Output of a DFT surrogate for possibly hypothetical materials (not calculations).

We ran ML-HSE06 on Ni incorporated on the Ga sublattice (NiGa) in ordered Ga0.5Al0.5N [Pmc2_1] (remark: further charges may be stable) and found that its (1+/0) donor level above the valence band is 0.17 eV.
We ran ML-r2SCAN on F18Si3Sn2Sr [P-1] and found that its ε(0) is 13.1.
When AsTeY [Pnma] is calculated with ML-HSE06, the electronic dielectric constant is 17.0.
When a B5H2InO10(001) slab [C2] is calculated with ML-r2SCAN, the IP is 7.12 eV.